Surrogate-model predictions

crystal; method; remark; result
ZrTe(10-10) on YH2(111); ML-r2SCAN+rVV10; -; work of separation per unit area 0.98 J/m2
Cu3Au(111) on N-ended Ti3AlN(001) (antiperovskite structure); ML-r2SCAN+rVV10; this method has passed no lab check, and failed one on pairs that react; interface separation energy 2.68 J/m2